Read every value below as a machine-learned estimate of what the stated method would give, not as a calculation or measurement. Some random noise has been added.

Applied to the Na-O pair (Na_i–O_i) in rutile tin dioxide (P42/mnm), ML-predicted HSE gives the pair binding energy for neutral defects (energy released on pairing) as 1.7 eV.
For a system consisting of As on Ga's site next to interstitial Al in β-Ga2O3 (C2/m), the ML-predicted HSE binding energy (neutral pair from neutral constituents, energy released on pairing) is 0.4 eV.
With exchange and correlation described by ML-predicted HSE, the pairing energy (neutral defects, energy released on pairing) for an antimony substitutional on oxygen complexed with an antimony substitutional on oxygen (Sb<sub>O</sub>–Sb<sub>O</sub>) in cassiterite (tin dioxide) is -1.21 eV.
System: La on Y's site next to interstitial B in cubic Y2O3 (Ia-3); functional: ML-predicted HSE; binding energy Eb (neutral pair from neutral constituents, positive means attraction): about 1.3 eV.
The binding energy (positive if they attract) (between neutral defects) obtained with ML-predicted HSE for Mg_Sc–Taᵢ in cubic scandium(III) oxide is about 5.08 eV.
Evaluating the binding energy of the complex (positive means attraction) for neutral defects for Be on C's site next to Si on C's site in C (Fd-3m) with ML-predicted HSE gives 1.9 eV.
The complex binding energy (isolated defects minus complex) for neutral defects for the carbon–tin complex (C_i–Sn_Zn) in ZnTe (F-43m, cubic), according to ML-predicted HSE, is 1.8 eV.
As for the P–Co complex (P_Zn–Co_i) in wurtzite ZnO (P63mc), the binding energy E_b (energy cost of separating the pair) for neutral defects with ML-predicted HSE comes out at 1.7 eV.
The table lists the ML-predicted HSE association energy (positive means attraction) for neutral pair from neutral constituents for a Si dopant on a N site paired with a Ni dopant on a Ga site in wurtzite gallium nitride (P63mc) as about 2.4 eV.
For a bismuth–gallium defect pair (Bi_O–Ga_Si) in sinoite (Si2N2O), we find the ML-predicted HSE binding energy of the complex (> 0 is attractive) for neutral pair from neutral constituents to be 2.0 eV.
For the arsenic–tantalum complex (As_O–Taᵢ) in α-SnO (P4/nmm), we find the ML-predicted HSE binding energy Eb for neutral pair from neutral constituents (> 0 is attractive) to be about 0.4 eV.
Next is a tantalum–nickel defect pair (Ta_Be–Ni_i) in wurtzite BeO (P6_3mc), where ML-predicted HSE puts the pairing energy (neutral pair from neutral constituents, positive means attraction) at 1.6 eV.
With ML-predicted HSE, the binding energy (positive if they attract) (between neutral defects) for interstitial Mo complexed with interstitial Nb in cubic Cu₂O (Pn3̄m) is 2.0 eV.
